{"compound": "LiBi(SeO4)2", "space_group": "C2/m, No. 12", "method": "ML-r2SCAN", "hole mass [m_e]": 2.5}
{"compound": "NiCrO3", "space_group": "R-3", "method": "ML-r2SCAN", "hole mass [m_e]": 5}
{"compound": "C9H18ClN", "space_group": "P21, No. 4", "method": "ML-r2SCAN+rVV10", "hole mass [m_e]": 12}
{"compound": "Ca6Sc6Sb3AsO24", "space_group": "P21/c, No. 14", "method": "ML-r2SCAN+rVV10", "hole mass [m_e]": 4}
{"compound": "K4Rb3Cd2GaH13", "space_group": "P-1, No. 2", "method": "ML-r2SCAN", "hole mass [m_e]": 4}
{"compound": "V3FeSnO12", "space_group": "P-6", "method": "ML-r2SCAN+U", "hole mass [m_e]": 12}
{"compound": "Mg5ZnCl12", "space_group": "C2/m", "method": "ML-r2SCAN+rVV10", "hole mass [m_e]": 4}
{"compound": "K3NaS2O8", "space_group": "R-3m, No. 166", "method": "ML-r2SCAN", "hole mass [m_e]": 8}
{"compound": "Na2Sr2TaSbO10", "space_group": "P-31c, No. 163", "method": "ML-r2SCAN", "hole mass [m_e]": 8}
{"compound": "Ca3TiO5", "space_group": "P63/mmc", "method": "ML-r2SCAN", "hole mass [m_e]": 1.4}
{"compound": "SrNiOS", "space_group": "Pca21", "method": "ML-r2SCAN", "hole mass [m_e]": 2.1}
{"compound": "Mg2TiTa2O8", "space_group": "C2/c", "method": "ML-r2SCAN+U", "hole mass [m_e]": 11}